Within ML-DFT-r2SCAN, BeAl4Te7 (C2) is found to have an electron band mass of 0.4 mₑ.